Estimates from a network trained on simulations for real and hypothetical materials (not simulated directly):

Y3Re4 (space group C2/m, no. 12); ML-r2SCAN meta-GGA; plasma frequency 2.7 eV
BiAs (space group F-43m, no. 216), Ni_{Bi} defect; an ML model of the study of a defect (r²SCAN+rVV10, against HSE06's band edges) (remark: further charges may be stable); formation energy of the defect with the Fermi level at mid-gap, under growth conditions that favour it 1.7 eV
P-6m2 TaN(10-10) on R-3c AlF3(10-14); ML-r²SCAN+rVV10 (remark: this method failed a lab check); work per unit area to separate the interface into two free surfaces 0.8 J/m2
TiO2(100) (P42/mnm) with an orthorhombic Sr3As4(010) overlayer; ML-r²SCAN+rVV10 (remark: this method failed a lab check); work per unit area to separate the interface into two free surfaces 0.8 J/m2
Zr91P9 metallic glass (at.%); ML-r2SCAN meta-GGA (remark: a learned potential made the glass; the modulus is about 15% above a fully relaxed glass's); Young's modulus (Y) 79 GPa
R-3m PdCoO2(01-12) on Pnnm CaBr2(110); ML-r²SCAN+rVV10 (remark: this method failed a lab check); work per unit area to separate the interface into two free surfaces 0.6 J/m2
Ba2Pd6BP (space group R-3m, no. 166), V_{Pd} (q = 0) defect, Pd-rich; ML-r2SCAN meta-GGA; E_form 1.0 eV
crystalline V3Zr gate electrode on ZrO2, interfacial oxygen 4.5 nm⁻²; ML-r2SCAN meta-GGA (remark: a learned potential made the glass); W_sep (unrelaxed) 3.7 J/m2
a-SiO2/a-HfO2 interface with Pr–Ge oxide interlayer (cation ratio 75:25); ML-r2SCAN meta-GGA (remark: a learned potential made the glass; this method failed a lab check; the HfO2 is largely crystalline); ΔVth -0.49 V
Er2O2(SO4) (space group C2/c); ML-r2SCAN meta-GGA; mh* 2.6 m_0
Cu(111) on top of tetragonal zirconia-structured ZrO2(101); ML-r²SCAN+rVV10 with HSE06 band edges; Schottky barrier to the conduction band 1.7 eV
Fe75Ni10Ge15 metallic glass (at.%); ML-r2SCAN meta-GGA (remark: a learned potential made the glass); formation energy per atom 0.0 eV atom⁻¹
Ba7Al6S14 (space group P42nm, no. 102); ML-r²SCAN+rVV10; mh* 3 m_0
Sb(0001) on NaTaO3(120) (orthorhombic perovskite structure); ML-r²SCAN+rVV10 with HSE06 band edges; Schottky barrier to the conduction band 0.4 eV
CuInW2O8 (space group C2/c, no. 15), Nb_{W} defect, in the growth that favours it most; ML-r²SCAN with HSE06 band edges (remark: further charges may be stable); formation energy (EF = Eg/2) 0.2 eV
interface of Ge with Ge0.84375Si0.15625 on InP(001); ML-HSE06 + spin-orbit coupling (remark: this method failed a lab check); conduction band step from Ge to Si0.15625Ge0.84375 0.1 eV
In2AsP(001)–ZrMo2 interface; ML-r2SCAN meta-GGA; interfacial energy per unit area (γ_int) -0.3 J/m2
SnVS4 (space group P1, no. 1); ML-r²SCAN+rVV10; mh* 2.6 m_0
BaLa2Rh(10-17) surface (space group R-3m, no. 166); ML-RPBE; adsorption energy of atomic hydrogen at the GGA-RPBE level -0.5 eV
I4O2S3 (space group P-1, no. 2); ML-r²SCAN+rVV10; electron band mass 1.1 m_0
interface of Ga0.0625In0.9375Sb with In0.9375Al0.0625As0.5P0.5 on InP(001); ML-HSE06 + spin-orbit coupling (remark: this method failed a lab check); valence band step from In0.9375Al0.0625As0.5P0.5 to In0.9375Ga0.0625Sb 1.3 eV
NaPtNp2S4 (space group Cmcm, no. 63); ML-HSE06 hybrid DFT; predicted band-gap energy 0.0 eV
tetragonal Ba4Sb2O(001)/tetragonal YPO4(100); ML-r²SCAN+rVV10 with HSE06 band edges; valence band step from YPO4 to Ba4Sb2O 4.7 eV
Ca3Ag2Cl8 (space group R-3m, no. 166); ML-HSE06 hybrid DFT; predicted band-gap energy 5.0 eV